Estimated by a model fitted to DFT

With surrogate HSE06, we obtain for B on Al's site next to interstitial Cu in α-Al2O3 a reaction energy gain for B_Al(0) + Cu_i(+2) → B_Al–Cu_i(+2) of 1.05 eV. Calculations on a nearest-neighbor pair of interstitial Cr and N on the Si site in diamond cubic Si with ML-estimated HSE06 yield a binding energy for all-neutral constituents of 2.1 eV. With estimated HSE06, we obtain for interstitial nitrogen beside aluminum replacing a silicon atom in 4H-SiC an energy released by the reaction Al_Si(-1) + N_i(0) → Al_Si–N_i(-1) of 0.29 eV. With ML-predicted HSE06, we obtain for Sn substituting for Ge in the first coordination shell of Ga on the Ge sublattice in rutile GeO2 (P42/mnm) a binding energy (positive if they attract) (between neutral defects) of 0.02 eV. Calculations on a manganese interstitial beside a tantalum atom occupying a hafnium site in polar orthorhombic HfO2 with ML-predicted HSE06 yield a binding energy of the +6 complex of -0.49 eV. Calculations on an empty Ga lattice site with Ca occupying one Ga site as its nearest neighbour in beta-Ga2O3 with surrogate HSE06 yield a binding energy evaluated at the conduction band's bottom of -0.66 eV. With surrogate HSE06, we obtain for Nb at a site normally held by Mo immediately neighbouring a single Sr atom replacing Mo in 2H-MoS2 (P63/mmc) a binding energy for Nb_Mo(-1) + Sr_Mo(0) + h⁺ → Nb_Mo–Sr_Mo(0) of 0.46 eV. Calculations on the nearest-neighbour pair of Lu occupying one Ga site and one F atom in an interstitial position in wurtzite GaN with surrogate HSE06 yield an energy gain upon Lu_Ga(0) + F_i(0) → Lu_Ga–F_i(0) of 0.68 eV. With ML-estimated HSE06, we obtain for Mg on the Hf sublattice immediately neighbouring substitutional Na on the Hf site in HfZrO4 (Pc) (an ordered alloy) a binding energy at E_F = the conduction band's bottom of -0.79 eV. Calculations on a complex of a S_Si substitution and substitutional Sn on the Ge sublattice in zinc-blende SiGe (F-43m) (an ordered alloy) with ML-predicted HSE06 yield a binding energy of the 0 complex of 0.32 eV. With ML-predicted HSE06, we obtain for the Ti-on-In substitution next to a single P atom replacing In in zinc-blende InP an energy released by the reaction P_In(+1) + Ti_In(0) → P_In–Ti_In(+1) of 0.37 eV. With estimated HSE06, we obtain for a complex of Be on the In site and a Ni interstitial in CuAu-I ordered InGaAs2 (an ordered alloy) a binding energy (positive if they attract) (Be_In(-1) + Ni_i(0) → Be_In–Ni_i(-1)) of 0.26 eV. Calculations on P replacing an O atom paired with a Ta atom occupying a Zr site in monoclinic ZrO2 with ML-predicted HSE06 yield a fixed-charge binding energy for P_O(+5) + Ta_Zr(+1) → P_O–Ta_Zr(+6) of -0.68 eV. Calculations on a single Na interstitial immediately neighbouring Be at an interstitial site in zircon (ZrSiO4) with surrogate HSE06 yield a binding energy for Be_i(0) + Na_i(-1) → Be_i–Na_i(-1) of 0.54 eV. With ML-predicted HSE06, we obtain for a nearest-neighbor pair of an extra, interstitial chlorine atom and an extra, interstitial chlorine atom in rutile TiO2 (P42/mnm) an energy lowering upon pairing, Cl_i(+1) + Cl_i(+1) → Cl_i–Cl_i(+2) of 0.3 eV. Calculations on the first-neighbour pair formed by Sb on the Si sublattice and the Si monovacancy in α-quartz SiO2 (P3221) with estimated HSE06 yield an association energy for Sb_Si(+1) + v_Si(0) → Sb_Si–v_Si(+1) of 1.52 eV.